Estimates, from a fitted model

The ML-estimated band gap of Na$_2$Ga$_2$SiS$_6$ is on the order of 3.5 electronvolts.